# Machine-learning estimates for materials that may not exist

According to ML-hybrid DFT (HSE06), amorphous Sb89Y11 oxynitride with 22% N (remark: a learned potential made the glass) has a predicted gap with tail states of 2.83 eV.
According to ML-DFT (r2SCAN), Nb2MoIr(110) surface [Fm-3m, no. 225] has an adsorption energy of H2O by r2SCAN of -0.88 eV.
At the ML-HSE06+SOC level, the Al0.75In0.25As/In0.3125Al0.6875As0.9375Sb0.0625 heterojunction on a (001) GaAs substrate (remark: this method failed a lab check) shows an electron barrier from the first layer into the second of 0.00 eV.
At the ML-r²SCAN+rVV10 level, C3H4N9O3Rb [P-1] shows a hole mass of 14.5 m_e.
According to ML-DFT (r2SCAN), SrPd2Sn(10-12) surface [P63/mmc, no. 194] has a work function of 3.54 eV.
At the ML-r²SCAN+rVV10 level, SrCaMgAsP [Cmc21] shows a mean electron effective mass of 0.39 m_e.
At the ML-DFT (PBEsol) level, Sc2VIrOs4B2 [P4/mbm, no. 127] shows a bulk modulus of 276 GPa.
At the ML-DFT (r2SCAN) level, C6H12N2O5 [C2/c, no. 15] (evaluated at temperature T = 300 K) shows an isotopically pure lattice thermal conductivity of 1.65 W/(m K).
According to an ML model of the study of adsorption in HSE06+D4 (starting from r²SCAN's structures), Ge6SiSe8(110) surface [F-43m, no. 216] has an adsorption energy of CO by HSE06+D4 of -0.43 eV.
At the ML-DFT (r2SCAN) level, Zr3Se4(112) surface [I4/mmm, no. 139] shows a surface energy of 0.50 J/m2.
At the ML-hybrid DFT (HSE06) level, a N-on-Ge substitution in Os4Ge3Si [R3, no. 146] (remark: further charges may be stable) shows a transition level above valence band (0/-1) of 0.38 eV.
At the ML-DFT (r2SCAN) level, Tl3Y2ScS6 [C2/m, no. 12] shows a hole mass of 0.35 m_e.
At the ML-DFT (r2SCAN) level, Re9Ni2Ge6Pt3 [Pc, no. 7] shows a predicted band gap of 0.00 eV.
At the ML-r²SCAN+rVV10 level, KAu4Ga4 [P42/nmc, no. 137] shows a shear modulus of 17.5 GPa.
At the ML-r²SCAN with hybrid band edges level, an a-Nd0.5Hf0.5O1.5N0.17/GaN gate stack (remark: a learned potential made the glass; this method failed a lab check; 4f levels left out) shows an electron barrier of 1.58 eV.
At the ML-r²SCAN+rVV10 level, Mg5Zn4Sn(110) surface [P4/mmm, no. 123] shows a work function of 3.97 eV.
According to an ML model of a dielectric-dependent hybrid+SOC, the Bi0.5La0.5ScO3/SrTi0.25Sn0.75O3 heterojunction on a (001) SrTiO3 substrate (remark: this method failed a lab check) has a hole barrier from the first layer into the second of 1.44 eV.
According to ML-r²SCAN with HSE06 band edges, ZrGa2 on SiGe(001) (remark: this method failed a lab check) has an electron barrier of 0.44 eV.
At the ML-HSE06+SOC level, the In0.8125Ga0.1875As0.0625P0.9375/In0.6875Al0.3125As0.5P0.5 heterojunction on a (001) InP substrate (remark: this method failed a lab check) shows an electron barrier from the first layer into the second of 0.18 eV.
According to ML-DFT (r2SCAN), a dilute Ga solute in Au [Fm-3m] has a heat of solution from its element of -0.22 eV.
At the ML-r²SCAN+rVV10 level, I-42d ZnSnAs2(110) on P212121 Ag2SiO3(001) (remark: this method failed a lab check) shows a work of separation of 1.42 J/m².
According to ML-r²SCAN+rVV10 on a learned potential's paths, Ba vacancy (Va_{Ba}) diffusion in Ba12RhPd5 [C2/m, no. 12] (path: the easiest) has a migration barrier of 0.66 eV.
According to ML-r²SCAN with HSE06's shift, Sb62Te38 glass (remark: a learned potential made the glass; this method failed a lab check) has a predicted Tauc gap of 0.34 eV.
At the ML-hybrid DFT (HSE06) level, Cu2InF6 [C2/m, no. 12] shows a predicted band gap of 0.00 eV.
At the ML-r²SCAN+rVV10 level, C5H11CoNO7S [P21, no. 4] shows a mean electron effective mass of 33 m_e.
According to ML-hybrid DFT (HSE06), a neutral vacant O site in BPO4 [I-4, no. 82] (O-rich limit) has a formation energy of 4.94 eV.
According to ML-hybrid DFT (HSE06), FeHfBr6 [C2/c, no. 15] has an electronic permittivity of 3.82.
According to ML-RPBE, CoRh2Se2(010) surface [Ibam, no. 72] has an adsorption energy of N by RPBE of 1.49 eV.
At the ML-DFT (r2SCAN) level, ScMg7 [I4/mmm, no. 139] shows a predicted band gap of 0.00 eV.
According to ML-r²SCAN with hybrid band edges, an a-Tb2O3/1L-MoSe2 gate stack (remark: a learned potential made the glass; this method failed a lab check; 4f levels left out) has an electron barrier of 2.83 eV.
According to ML-HSE06+SOC, the Al0.375Ga0.625As0.875P0.125/Sn0.0625Ge0.9375 heterojunction on a (001) Ge substrate (remark: this method failed a lab check) has a hole barrier from the first layer into the second of -0.95 eV.
At the ML-DFT (r2SCAN) level, Rb16B8O21(10-1) surface [P1, no. 1] shows a surface energy of 0.35 J/m2.